Formula	Space group	Functional	no(589 nm)
Mg2YCsCl8	R-3, #148	ML-r2SCAN+rVV10 shifted to the HSE06 gap	1.7
BaTeO4	I41/a	ML-r2SCAN shifted to the HSE06 gap	1.8
MoNpO4	R-3m	ML-r2SCAN shifted to the HSE06 gap	3.1
Y2H2BrCl3	P3m1, #156	ML-r2SCAN+rVV10 shifted to the HSE06 gap	2.1
RbS2	I-42d, #122	ML-r2SCAN+rVV10 shifted to the HSE06 gap	2.1
AlInCaS4	I-4, #82	ML-r2SCAN shifted to the HSE06 gap	2.2
TaTiInO6	P42nm, #102	ML-r2SCAN shifted to the HSE06 gap	2.2
PtSrCl4	I41/amd, #141	ML-r2SCAN+U+rVV10 shifted to the HSE06 gap	1.8
InScMgBr6	P312, #149	ML-r2SCAN+rVV10 shifted to the HSE06 gap	2.1
Ge3Sb4	P63/m	ML-r2SCAN shifted to the HSE06 gap	4.4
Bi2MgF8	I-4, #82	ML-r2SCAN shifted to the HSE06 gap	1.7
BaSnTeO6	P312	ML-r2SCAN shifted to the HSE06 gap	1.8
NiAg2F8	I-4	ML-r2SCAN shifted to the HSE06 gap	2.2
NbBa3KO6	R-3c, #167	ML-r2SCAN shifted to the HSE06 gap	2.0
SnAuEr3S7	P63, #173	ML-r2SCAN shifted to the HSE06 gap	2.9
TlRb5Cl6	P312, #149	ML-r2SCAN shifted to the HSE06 gap + SOC	1.7
Ag2Tl2ZrAs2S11	I-42d, #122	ML-r2SCAN+rVV10 shifted to the HSE06 gap	2.9
In2ZnGeN4	I-42m, #121	ML-r2SCAN shifted to the HSE06 gap	2.7
Cs2FeF5	P4/mmm	ML-r2SCAN+U shifted to the HSE06 gap	1.5
MgBa2TeO6	P-3m1, #164	ML-r2SCAN shifted to the HSE06 gap	1.9
PbZnLiAgTe4	I-4, #82	ML-r2SCAN+rVV10 shifted to the HSE06 gap	2.6
FeMgCs2H6	P-3m1, #164	ML-r2SCAN shifted to the HSE06 gap	1.8
La4Ge3S12	R3c, #161	ML-r2SCAN shifted to the HSE06 gap	2.7
CdTlKBr4	I4mm, #107	ML-r2SCAN shifted to the HSE06 gap + SOC	2.0
FrCl2F	P4/mmm, #123	ML-r2SCAN+rVV10 shifted to the HSE06 gap	1.6
Bi2AlO4Cl	P4/mmm, #123	ML-r2SCAN shifted to the HSE06 gap	2.3
Rb6OF4	R-3c, #167	ML-r2SCAN+rVV10 shifted to the HSE06 gap	1.5
Cs2OsCl4F2	I4/mmm	ML-r2SCAN+rVV10 shifted to the HSE06 gap	1.8
Sn3NiK2O8	R-3m, #166	ML-r2SCAN+U shifted to the HSE06 gap	1.8
BiScO2Te	I4mm, #107	ML-r2SCAN shifted to the HSE06 gap + SOC	4.0
Ac2H2OSe	P-3m1, #164	ML-r2SCAN shifted to the HSE06 gap	2.4
NpInNiO6	P-31c, #163	ML-r2SCAN+U shifted to the HSE06 gap	2.5